Estimated by a model fitted to DFT

When In substituting N and migrating via a N vacancy in WC-type TaN is calculated with ML-estimated r2SCAN, the migration barrier is 5.17 eV.
When a La substitutional on In complexed with vanadium at an interstitial site in c-indium oxide is calculated with surrogate hybrid DFT (HSE06), the pair binding energy (> 0 is attractive) for (La_In–vanadiumᵢ)••• from La_In× + vanadiumᵢ••• is 0.18 eV.
We ran surrogate HSE06 on interstitial P, q = 0 in WSe2 (P63/mmc) (bulk 2H) and found that its migration energy is 1.02 eV.
When a complex of a Si-on-C antisite and vanadium in an interstitial position in 4H-carborundum (No. 186) is calculated with ML-predicted HSE06, the binding energy (positive if they attract) (Fermi level at the conduction band's bottom) is 0.52 eV.
When Mn on Hf's site next to S on O's site in baddeleyite-type HfO2 is calculated with surrogate HSE06, the defect-pair binding energy for Mn_Hf(+1) + S_O(+4) → Mn_Hf–S_O(+5) is 2.02 eV.
We ran estimated HSE06 on As on O's site next to Sc on Y's site in cubic Y2O3 and found that its binding energy of the -1 complex is 0.55 eV.
When the nearest-neighbour configuration of one Li atom in an interstitial position and an extra Na atom between lattice sites in α-Ge is calculated with ML-predicted HSE06, the pair binding energy at total charge 0 is 0.05 eV.
When Y on Ga's site next to a vacancy of N in wurtzite GaN (P63mc) is calculated with surrogate HSE06 (remark: shallow levels aren't counted), the +3/+2 charge-state transition energy above the VBM is 0.33 eV.
When substitutional Ti on the Al site with the Mo-on-Al substitution as its nearest neighbour in alpha-Al2O3 (R-3c) is calculated with ML-predicted HSE06, the charge-neutral pair binding energy is 0.43 eV.
We ran surrogate HSE06 on the Mo-on-Ga substitution in the first coordination shell of the H interstitial in beta-Ga2O3 and found that its pair binding energy at total charge +2 is -0.32 eV.
We ran ML-predicted HSE06 on Hf on La's site next to interstitial C in A-type La2O3 and found that its equilibrium binding energy at mid-gap is 0.46 eV.
We ran ML-HSE06 on one Hf atom in place of a host In atom in the first coordination shell of the Ca-on-In substitution in crystalline InGaZnO4, with Ga and Zn ordered in rows and found that its binding energy in the neutral charge state is 3.03 eV.
When aluminum at a hafnium site next to an extra, interstitial potassium atom in HfZrO4 (Pc) (an ordered alloy) is calculated with surrogate HSE06, the binding energy of the 0 complex is 0.86 eV.
When a nickel interstitial beside a copper interstitial in diamond cubic Si (Fd-3m) is calculated with ML-predicted HSE06, the energy gain upon Cu_i(+1) + Ni_i(0) → Cu_i–Ni_i(+1) is 0.12 eV.
When a nearest-neighbor pair of a tin atom occupying a boron site and oxygen in place of one nitrogen atom in hexagonal BN is calculated with estimated HSE06, the reaction energy gain for O_N(+1) + Sn_B(0) → O_N–Sn_B(+1) is 1.42 eV.
When the 0 state of vacancy-assisted N on S sites (with V_S) in ZnS (F-43m) (zinc-blende) is calculated with estimated r2SCAN, the migration energy is 2.45 eV.